Machine-learning estimates, not calculations

{"compound": "alpha-quartz SiO2", "space_group": "P3221", "system": "1NN complex of Cd on the Si sublattice with As on the Si sublattice", "method": "ML-predicted HSE06", "binding energy (positive if they attract) (As_Si(+1) + Cd_Si(0) → As_Si–Cd_Si(+1)) [eV]": 0.75}
{"compound": "monoclinic ZrO2", "space_group": "P21/c", "system": "V_O-V_O complex", "method": "ML-HSE06", "energy gain upon v_O(-1) + v_O(-1) → v_O–v_O(-2) [eV]": 0.21}
{"compound": "monoclinic HfO2", "space_group": "P21/c", "system": "nearest-neighbor pair of a Cr interstitial and Ba in place of one Hf atom", "method": "ML-HSE06", "neutral binding energy [eV]": 4.92}
{"compound": "bixbyite In2O3", "system": "beryllium on the indium site next to a Sr_In substitution", "method": "ML-estimated HSE06", "binding energy (positive if they attract) (Be_In(0) + Sr_In(-1) → Be_In–Sr_In(-1)) [eV]": 0.66}
{"compound": "β-Ga2O3", "system": "carbon atom occupying an oxygen site paired with tantalum substituting for gallium", "method": "surrogate HSE06", "binding energy in the neutral charge state [eV]": 1.95}
{"compound": "ZB InP", "system": "nearest-neighbour configuration of the In monovacancy and Hf substituting for In", "method": "surrogate HSE06", "neutral-state association energy [eV]": 1.24}
{"compound": "wurtzite GaN", "system": "Al on Ga's site next to Ba on Ga's site", "method": "ML-estimated HSE06", "binding energy for Al_Ga(0) + Ba_Ga(-1) → Al_Ga–Ba_Ga(-1) [eV]": 0.14}
{"compound": "β-Si3N4", "space_group": "P63/m", "system": "complex of the Mg-on-Si substitution and C occupying one N site at nearest-neighbour separation", "method": "surrogate HSE06", "charge-conserving binding energy for C_N(0) + Mg_Si(-1) → C_N–Mg_Si(-1) [eV]": 0.97}
{"compound": "cubic diamond (C)", "system": "single C vacancy directly beside one B atom in place of a host C atom", "method": "ML-HSE06", "binding energy for E_F pinned at the conduction band's bottom [eV]": 1.3}
{"compound": "α-quartz GeO2", "space_group": "P3121", "system": "complex of Nb substituting for Ge and the N-on-O substitution at nearest-neighbour separation", "method": "surrogate HSE06", "neutral binding energy [eV]": 2.53}
{"compound": "silicon", "system": "Al on Si's site next to interstitial Mn", "method": "ML-predicted HSE06", "binding energy (positive if they attract) (between neutral defects) [eV]": 1.69}
{"compound": "diamond-cubic Ge", "system": "first-neighbour pair formed by Sb at a site normally held by Ge and the Ti_Ge substitutional defect", "method": "ML-predicted HSE06", "binding energy (positive if they attract) (between neutral defects) [eV]": 0.13}